At the ML-r2SCAN+rVV10 level, Cmcm ZrSi2(010) on F-43m ZrCoBi(110) (remark: this method failed a lab check) shows a work of separation of 2.91 J m⁻².
According to ML-r2SCAN+rVV10, P63mc CuI(11-20) on C2/m Ga2O3(100) (remark: this method failed a lab check) has a work of separation of 0.24 J m⁻².
At the ML-r2SCAN+rVV10 level, Pnma LaYO₃(001) on an I4̄2d CuAlTe₂(103) substrate, coincidence cell 4 (remark: this method failed a lab check) shows a work of separation of 1.34 J m⁻².
At the ML-r2SCAN+rVV10 level, R3̄m KLaTe₂(101̄4) on a Pca2₁ HfO₂(100) substrate (remark: this method failed a lab check) shows a work of separation of 0.81 J m⁻².
At the ML-r2SCAN+rVV10 level, P6₃/mmc Mg(0001) on a F4̄3m TiCoSb(110) substrate (remark: this method failed a lab check) shows a work of separation of 1.82 J m⁻².
According to ML-r2SCAN+rVV10, P2₁3 RhSi(110) on a P4/mmm CoPt(001) substrate (remark: this method failed a lab check) has a work of separation of 3.98 J m⁻².
According to ML-r2SCAN+rVV10, Im3̄m Na(100) on a Pnma ZrGe(110) substrate, coincidence cell 3 (remark: this method failed a lab check) has a work of separation of 0.99 J m⁻².
At the ML-r2SCAN+rVV10 level, P6₃/mmc MoTe₂(0001) on a Fm3̄m Rb₂TeCl₆(110) substrate (remark: this method failed a lab check) shows a work of separation of 0.20 J m⁻².
According to ML-r2SCAN+rVV10, Fd3̄m LiGa(111) on an Amm2 KNbO₃(100) substrate (remark: this method failed a lab check) has a work of separation of 0.87 J m⁻².
At the ML-r2SCAN+rVV10 level, Fm-3m SrS(100) on P-4m2 InGaSb2(001) [zincblende (100)] (remark: this method failed a lab check) shows a work of separation of 0.62 J m⁻².
According to ML-r2SCAN+rVV10, Fm-3m SrO(100) on Fm-3m Rh2P(110) (remark: this method failed a lab check) has a work of separation of 1.04 J m⁻².
According to ML-r2SCAN+rVV10, I4/mmm Ca₂ZnN₂(001) on a P6̄m2 WC(112̄0) substrate (remark: this method failed a lab check) has a work of separation of 2.30 J m⁻².
According to ML-r2SCAN+rVV10, P6/mmm LaCu2(0001) on F-43m GaN(100) (remark: this method failed a lab check) has a work of separation of 4.02 J m⁻².
According to ML-r2SCAN+rVV10, Pm3̄m TbMg(111) on a R3̄c LaAlO₃(101̄4) substrate (remark: this method failed a lab check) has a work of separation of 1.89 J m⁻².
According to ML-r2SCAN+rVV10, Pm3̄m KMgH₃(110) on a R3c BiFeO₃(112̄0) substrate (remark: this method failed a lab check) has a work of separation of 2.28 J m⁻².
At the ML-r2SCAN+rVV10 level, P6/mmm SrPd₅(0001) on a P3₁21 GaAsO₄(0001) substrate (remark: this method failed a lab check) shows a work of separation of 1.84 J m⁻².
At the ML-r2SCAN+rVV10 level, Im3̄m V(110) on a P6̄m2 NbN(101̄0) substrate (remark: this method failed a lab check) shows a work of separation of 5.06 J m⁻².
According to ML-r2SCAN+rVV10, P42/mnm V8N(100) on Aem2 Ta3S2(010) (remark: this method failed a lab check) has a work of separation of 2.52 J m⁻².
According to ML-r2SCAN+rVV10, Fm-3m Ca(111) on Ia-3 Gd2O3(110) (remark: this method failed a lab check) has a work of separation of 1.31 J m⁻².
At the ML-r2SCAN+rVV10 level, P3̄c1 Mg₄Nb₂O₉(0001) on a Pm3̄m BaZrO₃(100) substrate, coincidence cell 3 (remark: this method failed a lab check) shows a work of separation of 1.95 J m⁻².
According to ML-r2SCAN+rVV10, P4₁2₁2 Ti₅Si₄(001) on a Fm3̄m ZrC(100) substrate (remark: this method failed a lab check) has a work of separation of 2.79 J m⁻².
According to ML-r2SCAN+rVV10, P63/mmc La(0001) on Pm-3m ScPd3(111) (remark: this method failed a lab check) has a work of separation of 3.00 J m⁻².
According to ML-r2SCAN+rVV10, P-3m1 Ag2BaS2(0001) on R3m MoS2(0001) (remark: this method failed a lab check) has a work of separation of 0.51 J m⁻².
At the ML-r2SCAN+rVV10 level, I4/m Nb21S8(110) on I-42m Cu2ZnSiTe4(110), fit 2 (remark: this method failed a lab check) shows a work of separation of 2.45 J m⁻².
At the ML-r2SCAN+rVV10 level, Im3̄m Cs(111) on a R3̄m RbYS₂(101̄4) substrate (remark: this method failed a lab check) shows a work of separation of 0.23 J m⁻².
According to ML-r2SCAN+rVV10, P3₁21 Te(101̄0) on a Cc Cu₂GeS₃(010) substrate (remark: this method failed a lab check) has a work of separation of 0.35 J m⁻².
At the ML-r2SCAN+rVV10 level, P6₃/mmc Ti₂GaC(101̄0) on a Fm3̄m MgS(100) substrate (remark: this method failed a lab check) shows a work of separation of 0.66 J m⁻².
At the ML-r2SCAN+rVV10 level, R3̄m Bi(011̄5) on a Fm3̄m SrO(100) substrate (remark: this method failed a lab check) shows a work of separation of 0.40 J m⁻².
At the ML-r2SCAN+rVV10 level, Fm3̄m Pd(100) on a P4₂/mnm TiO₂(101) substrate (remark: this method failed a lab check) shows a work of separation of 1.52 J m⁻².
According to ML-r2SCAN+rVV10, I4/mmm TiGa₃(101) on a Fm3̄m Cu(111) substrate, coincidence cell 2 (remark: this method failed a lab check) has a work of separation of 3.03 J m⁻².
At the ML-r2SCAN+rVV10 level, Pm-3m HoTl(100) on Fm-3m PbS(100) (remark: this method failed a lab check) shows a work of separation of 2.62 J m⁻².
At the ML-r2SCAN+rVV10 level, P-43n Ag3PO4(110) on Fd-3m Ge(110) (remark: this method failed a lab check) shows a work of separation of 1.50 J m⁻².